A machine-learned model estimated all of the following values to approximate the stated functional; they are not calculations or measurements. Some random noise has been added.

We report the ML-predicted r2SCAN+rVV10 relaxed separation work for CuPd(110) on PtCoO2(01-12) (delafossite structure) with a sheet density of 5.8e14 P atoms per cm² trapped beneath the film (remark: this method has passed no lab check, and failed one on pairs that react) as 1.7 J/m2.
What does ML-predicted HSE06 give for the pairing energy (isolated neutral defects minus neutral pair, positive if bound) of a single Cr atom replacing Si paired with the S_Ge substitutional defect at nearest-neighbour distance in SiGe? 2.4 eV.
The ML-predicted r2SCAN value of the work of separation after relaxation for the Cr(110)/tungsten carbide-type TaN(10-10) junction incorporating 1.1e15 Cl atoms per square centimetre (remark: not checked against measurements) is 0.0 J/m².
For a system consisting of a monovacancy with one Se and one B substituted in its first shell in germanium, the ML-predicted HSE06 total binding energy (fully separated minus clustered, neutral charge states throughout) is 2.3 eV.
The table lists the ML-predicted r2SCAN interfacial segregation energy for the B interstitial placed at the Re (hcp)-on-SiGe(110) interface (remark: an idealized interface) as about -3.45 eV.
For the nearest-neighbour pair of the Au_Si substitutional defect and the B_i defect in SiGe, ordered as zinc blende (the real alloy is random), the binding energy (energy released when two neutral defects form a neutral pair) at the ML-predicted HSE06 level of theory is about 2.3 eV.
